crystal; space group; functional; remark; result
AgMg2InSe4; P1; ML-r2SCAN meta-GGA; -; B0 48.3 GPa
amorphous Si56B34Zr10 oxynitride with 25% N; -; ML-r2SCAN with HSE06's shift; "a learned potential made the glass; this method failed a lab check"; estimated Tauc band gap 4.58 eV
K₂Ga₂Te₃S; C2; ML-r2SCAN+rVV10; -; estimated band gap 2.07 eV
BiSc₅S₄ (121) surface; Immm; ML-r2SCAN meta-GGA; -; work function φ 3.12 eV